Na3SiS3 (space group P21/c), Cr on Si's site, in the growth that favours it most by ML-r²SCAN+rVV10 with HSE06 band edges (remark: further charges may be stable) → formation energy with Fermi level in mid gap 0.93 eV
amorphous silicon phosphorus calcium oxide (P/(Si+P+Ca) = 0.16, Ca/(Si+P+Ca) = 0.13) by ML-r²SCAN+rVV10 (remark: a learned potential made the glass) → Young's modulus 60 GPa
hexagonal YGa2(10-11) deposited on orthorhombic LaGaO3(110) by ML-r²SCAN+rVV10 (remark: this method failed a lab check) → work of separation 1.51 J/m²
CrPd14Bi (space group P-3m1), (0001) surface by ML-r²SCAN → surface energy 1.31 J/m2
Pm-3m BaSnO3(100) on I-42d ZnGeAs2(101) by ML-r²SCAN+rVV10 with HSE06 band edges → valence offset (film less substrate) -2.31 eV
Sm3MnO (space group #221) by ML-PBEsol + spin-orbit coupling → phonon-limited resistivity at 300 K 70 μΩ cm
interface between NbN and GaP(110) by ML-r²SCAN → interface energy 0.82 J/m²
interface between Ti5Si3 and GaN(0001) by ML-r²SCAN → interface energy 0.38 J/m²